Surrogate-model predictions

When ThNi₂(101̄0) on RuAl(110) is calculated with ML-estimated r2SCAN+rVV10, the ideal work of separation is 4.18 J/m².